Estimated by a model fitted to DFT

ML-estimated r2SCAN+rVV10 predicts that a film of Nb₂Se₃(101̄) (P2₁/m) on Rb₂TeCl₆(100) (Fm3̄m) (remark: this method failed a lab check: work of separation) has a work of separation of 0.23 J/m².

ML-estimated r2SCAN+rVV10 predicts that a film of MnIr(110) (P4/mmm) on ZrNi₃(101̄0) (P6₃/mmc) has a work of separation of 4.66 J/m².

ML-estimated r2SCAN+rVV10 gives a film of TiGa₃(112) (I4/mmm) on CuCl(110) (F4̄3m) (remark: this method failed a lab check: work of separation) a work of separation of 1.07 J/m².

ML-estimated r2SCAN+rVV10 gives a film of NaMgF₃(001) (Pnma) on LaGaO₃(100) (Pnma) a work of separation of 2.05 J/m².

ML-estimated r2SCAN+rVV10 predicts that a Pd(001)/anti-rutile-type Ti₂N(101) stack (remark: this method has passed no lab check, and failed one on pairs that react) has a work of separation of 4.05 J/m².

ML-estimated r2SCAN+rVV10 predicts that P-3m1 SiTe2(0001) on Cmcm TaB(001) has a work of separation of 2.2 J/m².

ML-estimated r2SCAN+rVV10 gives P63/mmc BaNiO3(10-10) on P-3m1 Ba3MgNb2O9(0001) a work of separation of 1.61 J/m².

ML-estimated r2SCAN+rVV10 gives a film of TiRe(111) (Pm3̄m) on WSi₂(001) (I4/mmm) a work of separation of 5.57 J/m².

ML-estimated r2SCAN+rVV10 predicts that Pnma Ir3Si4(100) on P6/mmm LaGa2(10-12) has a work of separation of 2.58 J/m².

ML-estimated r2SCAN+rVV10 predicts that Fm-3m Al(111) on P42/mnm CrO2(101) has a work of separation of 2.72 J/m².

ML-estimated r2SCAN+rVV10 gives Cmc21 Ca3Ti2O7(100) on P-31m CaSb2O6(10-12) a work of separation of 1.35 J/m².

ML-estimated r2SCAN+rVV10 gives a film of NaNO₃(0001) (R3̄c) on Rb₂Se(111) (Fm3̄m) a work of separation of 0.25 J/m².

ML-estimated r2SCAN+rVV10 predicts that a film of IrO₂(100) (P4₂/mnm) on Li₂S(110) (Fm3̄m) (remark: this method failed a lab check: work of separation) has a work of separation of 1.66 J/m².

ML-estimated r2SCAN+rVV10 gives a film of Co₂MnSn(100) (Fm3̄m) on Fe(100) (Im3̄m) a work of separation of 5.03 J/m².

ML-estimated r2SCAN+rVV10 gives R-3m Sr2NI(0001) on R-3m RbLuSe2(11-20) a work of separation of 0.29 J/m².

ML-estimated r2SCAN+rVV10 gives a film of Ni(110) (Fm3̄m) on V₈N(100) (P4₂/mnm) a work of separation of 5.61 J/m².

ML-estimated r2SCAN+rVV10 gives a film of Ti₂Se(010) (Pnnm) on ZnWO₄(110) (P2/c) (remark: this method failed a lab check: work of separation) a work of separation of 2.6 J/m².

ML-estimated r2SCAN+rVV10 gives a film of W(100) (Pm3̄n) on Pd₇Se₂(001) (P2₁/c) a work of separation of 4.1 J/m².

ML-estimated r2SCAN+rVV10 gives Pm-3m Ba3SnO(100) on Cmcm HfSi2(010) a work of separation of 1.64 J/m².

ML-estimated r2SCAN+rVV10 gives Pnma BiCuS2(001) on Fm-3m NaF(100) a work of separation of 0.26 J/m².

ML-estimated r2SCAN+rVV10 predicts that a film of Rh₂P(111) (Fm3̄m) on Ga₂Se₃(010) (Cc) (remark: this method failed a lab check: work of separation) has a work of separation of 1.23 J/m².

ML-estimated r2SCAN+rVV10 gives a film of NdCd(100) (Pm3̄m) on BeS(100) (F4̄3m) (remark: this method failed a lab check: work of separation) a work of separation of 2.01 J/m².

ML-estimated r2SCAN+rVV10 gives a film of ZrN(100) (Fm3̄m) on Ho(101̄1) (P6₃/mmc) a work of separation of 2.22 J/m².

ML-estimated r2SCAN+rVV10 gives a film of Pd₂Si(112̄1) (P6̄2m) on Ta₆S(001) (C2/c) a work of separation of 4.26 J/m².